Within ML-r2SCAN+rVV10, the (110) surface plane of Ag3GdAs2S8 [C2/c, monoclinic] (from the bulk band edges) is found to have a valence band maximum below the vacuum level of 6.11 eV.

Within ML-r2SCAN, the (01-12) surface of NaSbF6 [R-3] (from the bulk band edges) is found to have a valence band maximum below the vacuum level of 10.67 eV.

Within ML-HSE06, the (011) surface of Li5NH2 [Immm] (from the bulk band edges) is found to have a valence band maximum below the vacuum level of 3.58 eV.

Within ML-HSE06, the (001) surface of C15H18N2O3 [P-1] (from the bulk band edges) is found to have a valence band maximum below the vacuum level of 5.65 eV.

The (10-1) surface of YRhO3 [P21] (from the bulk band edges) was studied in ML-HSE06, where its valence band maximum below the vacuum level equals 5.45 eV.

Within ML-HSE06, the (010) surface plane of SrCaCu2O4 [Amm2, orthorhombic] (from the bulk band edges) is found to have a valence band maximum below the vacuum level of 5.40 eV.

The (010) surface plane of SnSiO4 [Cmmm, orthorhombic] (from the bulk band edges) was studied in ML-HSE06, where its valence band maximum below the vacuum level equals 8.91 eV.

The (0001) surface plane of Sr3NiSb2O9 [P6_3/mmc, hexagonal] (from the bulk band edges) was studied in ML-HSE06, where its valence band maximum below the vacuum level equals 5.83 eV.

Within ML-HSE06, the (110) surface plane of TmTaO4 [C2/c, monoclinic] (from the bulk band edges) (remark: 4f levels left out) is found to have a valence band maximum below the vacuum level of 6.53 eV.

Within ML-r2SCAN+rVV10, the (001) surface plane of S2O5 [P2_1/c, monoclinic] (from the bulk band edges) is found to have a valence band maximum below the vacuum level of 8.60 eV.

The (100) surface plane of Sr3ScAs3 [P2_1/c, monoclinic] (from the bulk band edges) was studied in ML-r2SCAN+rVV10, where its valence band maximum below the vacuum level equals 3.86 eV.

Within ML-HSE06, the (110) surface plane of Mg4As6ON12 [I-43m, cubic] (from the bulk band edges) is found to have a valence band maximum below the vacuum level of 7.29 eV.

The (100) surface of BaAu2(TeO4)4 [C2/m] (from the bulk band edges) was studied in ML-r2SCAN, where its valence band maximum below the vacuum level equals 8.41 eV.

Within ML-r2SCAN, the (110) surface of Si31C33 [P-43m] (from the bulk band edges) is found to have a valence band maximum below the vacuum level of 6.03 eV.

Within ML-HSE06, the (13-41) surface of PbNiF6 [R-3] (from the bulk band edges) is found to have a valence band maximum below the vacuum level of 10.62 eV.

The (101) surface plane of BaMoO4 [I4_1/amd, tetragonal] (from the bulk band edges) was studied in ML-r2SCAN, where its valence band maximum below the vacuum level equals 5.86 eV.

The (102) surface of CdBeS2 [I-42d] (from the bulk band edges) was studied in ML-r2SCAN, where its valence band maximum below the vacuum level equals 6.43 eV.

The (111) surface plane of Na16ZnAg7SnSb7 [I-4c2, tetragonal] (from the bulk band edges) was studied in ML-HSE06, where its valence band maximum below the vacuum level equals 3.20 eV.

The (110) surface plane of Al2GeTe [I-42d, tetragonal] (from the bulk band edges) was studied in ML-r2SCAN+rVV10, where its valence band maximum below the vacuum level equals 5.08 eV.

Within ML-r2SCAN+rVV10, the (010) surface of CuAsSe2 [Pna21] (from the bulk band edges) is found to have a valence band maximum below the vacuum level of 4.89 eV.

The (11-1) surface of BaTiO3 [P21/c] (from the bulk band edges) was studied in ML-r2SCAN, where its valence band maximum below the vacuum level equals 6.13 eV.

Within ML-HSE06, the (01-18) surface of Na2LiTl3S6 [R3m] (from the bulk band edges) is found to have a valence band maximum below the vacuum level of 5.93 eV.

Within ML-r2SCAN+rVV10, the (100) surface plane of CrO2F2 [P2_1/c, monoclinic] (from the bulk band edges) is found to have a valence band maximum below the vacuum level of 9.26 eV.

Within ML-HSE06, the (001) surface plane of CuInSiS4 [I-4, tetragonal] (from the bulk band edges) is found to have a valence band maximum below the vacuum level of 6.36 eV.